# Values estimated by a neural network for possibly hypothetical materials (not simulated directly)

| crystal | space group | theory | remark | result |
|---|---|---|---|---|
| amorphous As25In21Se54 | - | ML-r2SCAN+rVV10 | a learned potential made the glass | Young modulus 25.2 GPa |
| CoWGe | Pnma | ML-DFT (r2SCAN) | - | bulk modulus B 244 GPa |